Calculated results with some random noise added

Formula  Symmetry  System  Method  Remark  Result
wurtzite aluminum nitride  P6₃mc  interstitial Ga diffusion, q=+1  approximate r2SCAN  -  migration barrier (within the (0 0 1) plane) 0.51 eV
zinc-blende gallium antimonide  F4̄3m  diffusion of Ga-site Mg via Ga vacancies, q=-4  approximate HSE06  The guest and the vacancy have formal charges of one sign, so they may repel, and be kept together only by the definition; In r2SCAN a form with the empty site further from the guest, or the host further rearranged, lies up to 0.1 eV below the lowest compact form; The r2SCAN search in 128 sites also met a path whose top is at only about 1.6 eV  migration barrier (in all three dimensions) 2.16 eV
CaF2  Fm-3m  Ag migration by the interstitial mechanism, fluorite-type, charge 0, unpaired electrons: 1  approximate r2SCAN  -  migration barrier (in all three dimensions) 0.61 eV
polar orthorhombic hafnium oxide  Pca2₁  diffusion of Hf-site Si via Hf vacancies, q=-4  approximate r2SCAN  -  migration barrier (along [1 0 0]) 2.99 eV
bixbyite scandium oxide  Ia3̄  diffusion of Sc-site Y via Sc vacancies, q=-3  approximate r2SCAN  -  migration barrier (along [1 1 -1]) 2.85 eV
rhombohedral yttrium oxyfluoride  R3̄m  interstitial Ru diffusion, q=+2  approximate r2SCAN  r2SCAN's barrier changed by +0.42 eV from the smaller supercell to the larger, so it may not be converged in the cell's size; In r2SCAN the search met a form with two or more host atoms on other elements' sites, 3.0 eV under the path's top; If the spin changes on the way, to 2 unpaired electrons, the barrier in r2SCAN could be as low as 4.18 eV; If the spin changes on the way, to 2 unpaired electrons, the barrier in HSE06 could be as low as 4.18 eV  migration barrier (within the (0 0 1) plane) 4.43 eV
zircon-type hafnium silicate  I4₁/amd  interstitial Cl diffusion, q=+1  approximate r2SCAN  The lowest form's or the saddle's largest moves, in the smaller cell and then in HSE06, add up to over 0.8 Å, so HSE06's value is less sure  migration barrier (along [0 0 1]) 0.2 eV
TiO2  I41/amd  F migration by the interstitial mechanism, anatase, charge +1  approximate HSE06  At the highest saddle the closed shell isn't the lowest electronic state  migration barrier (within the (0 0 1) plane) 2.98 eV
ordered ferroelectric HZO  Pc  interstitial Ti diffusion, q=+2, unpaired electrons: 2  approximate HSE06  r2SCAN's barrier changed by +0.37 eV from the smaller supercell to the larger, so it may not be converged in the cell's size; If the spin changes on the way, to 0 unpaired electrons, the barrier in r2SCAN could be as low as 2.49 eV; If the spin changes on the way, to 0 unpaired electrons, the barrier in HSE06 could be as low as 2.69 eV  migration barrier (along [1 0 0]) 2.96 eV
rutile tin dioxide  P4₂/mnm  interstitial Hf diffusion, q=+4  approximate r2SCAN  -  migration barrier (along [0 0 1]) 1.44 eV
NiSi  Pnma  Mo migration by the vacancy mechanism, orthorhombic, on Ni's site, paired with a vacancy of Ni  approximate r2SCAN  -  migration barrier (along [0 1 0]) 2.32 eV
ZnS  F-43m  Mg migration by the vacancy mechanism, zinc-blende, on Zn's site, paired with a vacancy of Zn, charge -2  approximate HSE06  -  migration barrier (in all three dimensions) 1.42 eV